Surrogate-model predictions

rhombohedral HgIn(01-12)/hexagonal V<sub>2</sub>AlC(0001) interface by ML-r2SCAN+rVV10 → interfacial work of separation 3.07 J m⁻²